{"formula": "Au₃PdP₈", "sg": "No. 12", "xc": "ML-r²SCAN+rVV10", "predicted bandgap [eV]": 0.00}
{"formula": "Cu₃Ta₇O₁₉", "sg": "No. 2", "case": "(011̄)-oriented surface", "xc": "ML-r²SCAN+U", "surface energy γ [J/m2]": 1.18}
{"formula": "EuSi2 on α-Ga2O3(0001)", "xc": "ML-DFT-r2SCAN", "interfacial energy [J/m2]": -3.41}
{"formula": "TaS₅", "sg": "No. 63", "xc": "ML-DFT-r2SCAN", "ρ(300 K) [micro-ohm cm]": 48}
{"formula": "hexagonal ZnO (0001)A/zinc-blende AlSb (100) interface, coincidence cell 2", "xc": "ML-r²SCAN+rVV10 with HSE06 band edges", "valence band offset E_v(film) − E_v(substrate) [eV]": -2.09}
{"formula": "NaLuF₄", "sg": "No. 141", "case": "(107)-oriented surface", "xc": "ML-r²SCAN+rVV10", "surface energy γ [J/m2]": 0.66}
{"formula": "K3Mg4Pa3Ta2N12", "sg": "C2/m", "xc": "ML-DFT-r2SCAN", "electron effective mass [m0]": 1.64}
{"formula": "RbCu₄P₂", "sg": "No. 166", "xc": "ML-DFT-r2SCAN", "predicted bandgap [eV]": 0.00}
{"formula": "TiSe₂", "sg": "No. 14", "case": "(012)-oriented surface", "xc": "ML-r²SCAN+rVV10", "surface energy γ [J/m2]": 0.40}
{"formula": "amorphous Zn₀.₆₃Sn₀.₃W₀.₀₇O₁.₄₄", "xc": "ML-DFT-r2SCAN", "remark": "a learned potential made the glass", "ε(0)": 15.0}
{"formula": "cubic TiW (111) [bcc (111)]/tetragonal AlInAs₂ (112) [zincblende (110)] Schottky contact", "xc": "ML-r²SCAN+rVV10 with HSE06 band edges", "remark": "this method failed a lab check", "n-type Schottky barrier [eV]": 0.59}
{"formula": "Sr2CdAs2", "sg": "Cmc21", "xc": "ML-r²SCAN and r²SCAN+rVV10", "static dielectric constant ε_0": 15.8}
{"formula": "Ra₃YLaS₆", "sg": "No. 167", "case": "calculated at 300 K", "xc": "ML-r²SCAN+rVV10", "lattice thermal conductivity κ_l in the absence of isotopic disorder [W m-1 K-1]": 1.92}
{"formula": "Sc₅Rh₂Al₄", "sg": "No. 55", "xc": "ML-DFT-r2SCAN", "free-carrier plasma frequency [eV]": 2.79}
{"formula": "amorphous Al₂O₃ with a Ca₃Nb overlayer", "xc": "ML-DFT-r2SCAN", "remark": "a learned potential made the glass; this method failed a lab check", "EWF [eV]": 3.29}
{"formula": "amorphous Ta0.9La0.1O2.4 on 4H-SiC", "xc": "ML-r²SCAN with hybrid band edges", "remark": "a learned potential made the glass; this method failed a lab check", "conduction-edge offset (barrier for electrons) [eV]": 0.37}
{"formula": "InTe₂", "sg": "No. 186", "xc": "ML-DFT-HSE06", "predicted bandgap [eV]": 0.00}
{"formula": "TaFeTe₄ bilayer", "xc": "ML-r²SCAN+rVV10", "remark": "this method failed a lab check", "interfacial work of separation [J/m2]": 0.360}
{"formula": "amorphous HfO₂ with a crystalline Mo₃TiC₄ overlayer, interfacial oxygen 4.5 nm⁻²", "xc": "ML-DFT-r2SCAN", "remark": "a learned potential made the glass", "unrelaxed W_ad [J/m2]": 3.08}
{"formula": "ScAl3In3GaAs8", "sg": "P212121", "case": "As on Al's site, in the growth that favours it most", "xc": "ML-r²SCAN with HSE06 band edges", "remark": "further charges may be stable", "energy of defect formation with the Fermi level at the gap centre [eV]": 1.46}
{"formula": "CaHfZr2N4", "sg": "Imma", "case": "(011) surface", "xc": "ML-r²SCAN+rVV10", "surface energy γ [J/m2]": 2.06}
{"formula": "PbSnO₃/BiAlO₃ heterojunction on LaInO₃(001)", "xc": "an ML model of a dielectric-dependent hybrid + spin-orbit coupling", "remark": "this method failed a lab check", "conduction band offset E_c(second layer) − E_c(first layer) [eV]": -0.40}
{"formula": "β-Al₀.₂₅Ga₁.₇₅O₃/β-Al₀.₅In₀.₅GaO₃ heterojunction on β-Al₀.₅In₀.₂₅Ga₁.₂₅O₃(001)", "xc": "an ML model of a dielectric-dependent hybrid + spin-orbit coupling", "remark": "this method failed a lab check", "conduction band offset E_c(second layer) − E_c(first layer) [eV]": -0.18}
{"formula": "Ni5Ga3 on AlGaAs2(001)", "xc": "ML-r²SCAN with HSE06 band edges", "remark": "this method failed a lab check", "n-type Schottky barrier [eV]": 0.94}
{"formula": "Ti₂MoCoAs₂", "sg": "No. 11", "case": "(101̄)-oriented surface", "xc": "ML-r²SCAN+rVV10", "work function Φ [eV]": 3.95}
{"formula": "CaMg4Cu2", "sg": "Cmmm", "case": "(310) surface", "xc": "ML-DFT-r2SCAN", "work function Φ [eV]": 3.52}
{"formula": "GaSbO₃", "sg": "No. 148", "xc": "ML-r²SCAN+rVV10", "shear elastic modulus [GPa]": 29.3}
{"formula": "Ca2HfZr3Zn4Cu9", "sg": "Pm-3m", "xc": "ML-DFT-r2SCAN", "shear elastic modulus [GPa]": 38.6}
{"formula": "Ca5Ge3O11", "sg": "P-1", "case": "Li on Ca's site", "xc": "ML-r²SCAN with HSE06 band edges", "remark": "further charges may be stable", "(0/-1) defect level above the top of the valence band [eV]": 1.45}
{"formula": "amorphous Se₀.₇₄La₀.₁₉Sb₀.₀₇", "xc": "ML-r²SCAN+rVV10", "remark": "a learned potential made the glass", "energy of formation from the elements [eV/atom]": -0.72}
{"formula": "amorphous Ga₀.₃₉Zn₀.₃₂La₀.₂₉O₁.₃₄", "xc": "ML-r²SCAN+rVV10", "remark": "a learned potential made the glass", "energy of formation from the elements [eV/atom]": -2.42}
{"formula": "Cd2ZnSe2S", "sg": "Cmc21", "case": "neutral Zn vacancy, Zn-rich", "xc": "ML-r²SCAN+rVV10", "formation energy E_f [eV]": 3.96}